Formula, Functional, Remark, Average coordination number Z
amorphous Pb79C11N10 (mass density 2.398 g cm⁻³), ML-r2SCAN+rVV10, a learned potential made the glass; the potential biases the coordination, 3.8
amorphous Al21Sb32Te47, ML-r2SCAN+rVV10, a learned potential made the glass, 3.1
W46Co27Zr9B18 glass, ML-DFT-r2SCAN, a learned potential made the glass, 12.1
amorphous Ag44Si3S53, ML-r2SCAN+rVV10, a learned potential made the glass, 4.7